Surrogate-model predictions:

compound & space group & theory & wavelength of the dip in R(λ) [nm] \\
\hline
TaV3Se8 & R-3m & ML-r2SCAN meta-GGA & 475 \\